## TiSi(110) contact on SiO2(100) (P41212)
ML-r2SCAN+rVV10 with HSE06 band edges results
remark: this method failed a lab check
φBn: 3.14 eV

## V3B4(001) contact on SrS(100)
ML-r2SCAN+rVV10 with HSE06 band edges results
remark: this method failed a lab check
φBn: 0.21 eV

## Fe(110) contact on ZnAl2O4(110), coincidence cell 2
ML-r2SCAN+rVV10 with HSE06 band edges results
remark: this method failed a lab check
φBn: 2.41 eV

## Mo(100) contact on ZnSb(010)
ML-r2SCAN+rVV10 with HSE06 band edges results
remark: this method failed a lab check
φBn: 0.56 eV